{"formula": "MgSiTeO6", "sg": "P-31c", "case": "(10-12) surface", "xc": "ML-r2SCAN", "predicted Eg,surf [eV]": 2.22}
{"formula": "Ge2 Mn3 Ra1 S2 Se4(110)", "sg": "P-4, No. 81", "xc": "ML-r²SCAN+rVV10", "predicted Eg,surf [eV]": 0.92}